1. SrSn₀.₅Ti₀.₅O₃–Ba₀.₅Sr₀.₅Hf₀.₂₅Ti₀.₇₅O₃ heterointerface, strained to BaGeO₃ (001): an ML model of a dielectric-dependent hybrid + SOC (remark: this method failed a lab check) conduction band offset (Ba₀.₅Sr₀.₅Hf₀.₂₅Ti₀.₇₅O₃ relative to SrSn₀.₅Ti₀.₅O₃) -1.34 eV
2. AgBaBiS₃ in P2₁/m: ML-r²SCAN+rVV10 G 24.1 GPa
3. H₆InIr in C2: ML-r²SCAN+rVV10 hole effective mass 0.84 m_e
4. Ba₂NiO₃ in Pmmn: ML-r²SCAN+U and HSE06 εs 20.0
5. Li2In2GeS6 in Cc: ML-r²SCAN+rVV10 predicted electronic band gap 2.53 eV
6. BCaPd₃ in P2₁/m: ML-r2SCAN meta-GGA predicted electronic band gap 0.00 eV
7. BFeY₂ in R3m: ML-r2SCAN meta-GGA room-temperature resistivity 64 micro-ohm cm
8. As₅Cd₂MgRa₄Tl in P6₃mc: ML-r²SCAN+rVV10 direction-averaged phonon thermal conductivity of the isotopically pure crystal at 300 K from the Boltzmann transport equation with r2SCAN 1.01 W/(m·K)
9. GaPt₂V in I4/mmm, neutral Va_Ga center, gallium chemical potential at its upper limit: ML-r2SCAN meta-GGA formation energy 1.73 eV
10. In8SbN7 in P1, (011) surface: an ML model of the study of adsorption in HSE06 (starting from r²SCAN+rVV10's structures) HSE06 ΔE_ads(H) -1.14 eV
11. Ca₂ZnN₂(001) (I4/mmm) covered by Rb₂CaH₄(001) (I4/mmm): ML-r²SCAN+rVV10 with HSE06 band edges valence band offset (Rb₂CaH₄ relative to Ca₂ZnN₂) -2.48 eV
12. Bi in R-3m, dilute Ge solute: ML-r²SCAN+rVV10 heat of solution ΔH_sol from the pure element 0.67 eV
13. AgNbO₃–K₀.₅Na₀.₅TaO₃ heterointerface, strained to KTa₀.₅Nb₀.₅O₃ (001): an ML model of a dielectric-dependent hybrid + SOC (remark: this method failed a lab check) conduction band offset (K₀.₅Na₀.₅TaO₃ relative to AgNbO₃) 0.76 eV
14. AlNi₉U₂ in Immm: ML-r2SCAN meta-GGA incompressibility 180 GPa
15. melt-quenched amorphous Sr₀.₅₁Hf₀.₄₄Ta₀.₀₅O₁.₅₂: ML-r²SCAN+rVV10 (remark: a learned potential made the glass) formation energy -3.48 eV atom⁻¹
16. W₃Sb on top of amorphous SiO₂: ML-r2SCAN meta-GGA (remark: a learned potential made the glass) unrelaxed work of separation 0.15 J m-2